# Learned estimates of DFT results for known or invented materials

crystal; space group; method; largest longitudinal e [C/m²]
La3Tl3Mo4Se6S10; Cc; ML-r²SCAN+rVV10 and r²SCAN; 0.34
LuTm2O5; Cc; ML-r²SCAN+U and HSE06; 0.18
GeB4O7; Pmn21, orthorhombic; ML-r²SCAN; 1.27
CoInZrS3; Pmm2, orthorhombic; ML-r²SCAN+rVV10 and r²SCAN; 0.95
LaYCu2O2S2; P4mm, tetragonal; ML-r²SCAN; 0.94
Sr4Y6O13; Amm2, orthorhombic; ML-r²SCAN; 0.35
BeGeSb2; I-42d, tetragonal; ML-r²SCAN; 0.10
ordered Mg0.5Zn0.5MnSe2; I-4, tetragonal; ML-r²SCAN+rVV10 and r²SCAN; 0.15
RaB2S4; Cc, monoclinic; ML-r²SCAN; 0.38
SrP; P-62m; ML-r²SCAN; 0.10
BaCaZnN2; I4mm, tetragonal; ML-r²SCAN; 0.46
Ti3Pd4Sb4; I-42m, tetragonal; ML-r²SCAN; 0.15